Values estimated by a neural network for real and hypothetical materials (not simulated directly)

Calculations on Zn2GeTe4 (space group I-42m) with ML-r²SCAN+rVV10 yield a modulus of rigidity of 19.7 GPa.

Calculations on the In₀.₄₃₇₅Al₀.₃₇₅Ga₀.₁₈₇₅As₀.₉₃₇₅P₀.₀₆₂₅/Al₀.₄₃₇₅In₀.₅₆₂₅As heterojunction, coherently strained to (001)-oriented GaSb with ML-HSE06 with spin–orbit coupling (remark: this method failed a lab check) yield a barrier height for electrons going from In₀.₄₃₇₅Al₀.₃₇₅Ga₀.₁₈₇₅As₀.₉₃₇₅P₀.₀₆₂₅ to In₀.₅₆₂₅Al₀.₄₃₇₅As of 0.06 eV.

With ML-HSE06 with spin–orbit coupling, we obtain for the Ga₀.₀₆₂₅In₀.₉₃₇₅As/In₀.₃₇₅Al₀.₆₂₅As₀.₈₁₂₅P₀.₁₈₇₅ heterojunction, coherently strained to (001)-oriented GaAs₀.₂₅Sb₀.₇₅ (remark: this method failed a lab check) a barrier height for holes going from In₀.₉₃₇₅Ga₀.₀₆₂₅As to In₀.₃₇₅Al₀.₆₂₅As₀.₈₁₂₅P₀.₁₈₇₅ of 0.26 eV.

With ML-r2SCAN meta-GGA, we obtain for Co₃Zn₄PdLa₂ (space group P4̄m2, no. 115) a free-carrier plasma frequency of 2.27 eV.

With ML-r²SCAN+rVV10, we obtain for K3Rb3Te2S2 (space group P-3m1) an E_f of -1.18 eV/atom.

Calculations on a neutral vacancy on the Si sublattice in Ti₂SiGePd₂ (space group Pnma, no. 62) (Si-rich) with ML-r2SCAN meta-GGA yield an energy of formation of 2.73 eV.

With ML-r2SCAN meta-GGA, we obtain for the (111̄) surface plane of Cr₃Tl₂Se₆ (space group C2/m, no. 12) a vacuum work function of 4.93 eV.

With ML-r2SCAN meta-GGA, we obtain for PtAgSr₃O₆ (space group R3̄c, no. 167) (remark: without LO-TO splitting) a highest phonon wavenumber at q = 0 (without LO–TO splitting) of 603 cm⁻¹.

Calculations on the (0001) surface plane of Ni₂Sc₂Se (space group P3̄1m, no. 162) with ML-r2SCAN meta-GGA yield a vacuum work function of 4.83 eV.

With ML-r2SCAN meta-GGA, we obtain for Zr21Ag7Mo2O10 (space group Cmcm) an intrinsic resistivity at 300 K of 108 μΩ-cm.

With ML-r²SCAN on a learned potential's paths, we obtain for Fr migration by the vacancy mechanism in Fr2AmO4 (space group I4/mmm) (charge: 2, path: the easiest) a migration energy barrier of 0.87 eV.

With ML-HSE06 hybrid DFT, we obtain for the (001) surface of Sr(BF4)2 (space group C2/m) (from the bulk band edges) an ionization energy of 11.39 eV.

With ML-r²SCAN+rVV10, we obtain for NaBiS2 (space group R-3m) an E_f of -0.89 eV/atom.

With ML-r2SCAN meta-GGA, we obtain for the (100) surface plane of AlInCu₂Se₂S₂ (space group P1, no. 1) a surface energy γ of 0.51 J m⁻².

With ML-r2SCAN meta-GGA, we obtain for Cu₅Na₂O₅ (space group C2/m, no. 12) a modulus of rigidity of 31.1 GPa.

With an ML model of a dielectric-dependent hybrid with spin–orbit coupling, we obtain for the β-In₀.₂₅Al₀.₇₅GaO₃/β-AlGaO₃ heterojunction, coherently strained to (2̄01)-oriented β-Ga₂O₃ (remark: this method failed a lab check) a barrier height for electrons going from β-Al₀.₇₅In₀.₂₅GaO₃ to β-AlGaO₃ of 0.30 eV.

With ML-r²SCAN+U and HSE06, we obtain for SrSiO₄ (space group Pnma, no. 62) an ε(0) of 8.6.

With ML-r2SCAN meta-GGA, we obtain for Cu₃Fe₈Zn₈Zr₉ (space group R3̄m, no. 166) an E_f of -0.17 eV/atom.

Calculations on Sr at the Ag position in GaMg₂AgS₄ (space group I4̄2m, no. 121) with ML-HSE06 hybrid DFT (remark: further charges may be stable) yield a (+1/0) thermodynamic transition level above the valence band edge of 3.23 eV.

Calculations on a neutral vacancy on the Te sublattice in PbSi₄Te₄Se (space group R3m, no. 160) (Te-rich) with ML-r2SCAN meta-GGA yield an energy of formation of 1.67 eV.

Calculations on Rh-Ti glass (14 at.% Ti, balance Rh) with ML-r2SCAN meta-GGA (remark: a learned potential made the glass) yield an energy of formation of -0.21 eV/atom.

Calculations on a Sb₂Se₃(100)/BaCu₂Se₂(100) stack with ML-r²SCAN+rVV10 with HSE06 band edges yield a barrier height for holes going from Sb₂Se₃ to BaCu₂Se₂ of -0.70 eV.

Calculations on a Ta₂AlC(0001) contact on AlInN₂(100) [wurtzite (11-20)] with ML-r²SCAN+rVV10 with HSE06 band edges (remark: this method failed a lab check) yield an n-type Schottky barrier height of 0.19 eV.

Calculations on an Ir(111)/SiC(110) (zinc blende structure) stack with ML-r²SCAN+rVV10 with HSE06 band edges yield an n-type Schottky barrier height of 0.90 eV.

With ML-r2SCAN meta-GGA, we obtain for NdSrSi₄ (space group P4₂/mmc, no. 131) (remark: 4f levels left out) an estimated VBM–CBM gap of 0.00 eV.

With ML-r²SCAN+rVV10, we obtain for Ag-Te-S glass (32 at.% Te and 17 at.% S, balance Ag) (remark: a learned potential made the glass) an energy of formation of 0.00 eV/atom.

Calculations on the ZnO(101̄0)–Gd₃Si₅ interface with ML-r²SCAN with HSE06 band edges (remark: this method failed a lab check; 4f levels left out) yield an n-type Schottky barrier height of -0.33 eV.

With ML-r²SCAN+rVV10, we obtain for As-Se-Ge glass (29 at.% Se and 19 at.% Ge, balance As) (remark: a learned potential made the glass) a mass density (ρ) of 4.62 g/cc.

Calculations on Se-Ge-Te glass (20 at.% Ge and 11 at.% Te, balance Se) with ML-HSE06 hybrid DFT (remark: a learned potential made the glass) yield an estimated bandgap energy with band tails omitted of 2.16 eV.

Calculations on Ga₃Sc₄ (space group R3̄, no. 148) with ML-r2SCAN meta-GGA yield a free-carrier plasma frequency of 2.03 eV.

With ML-r2SCAN meta-GGA, we obtain for a solid solution of cobalt in rhodium at a temperature of 550 K a grain boundary segregation free energy of -0.18 eV.

Calculations on a crystalline W₃TaN₄/a-HfO₂ gate stack with ML-r2SCAN meta-GGA (remark: a learned potential made the glass) yield a work of separation W_sep without relaxation of 1.36 J m⁻².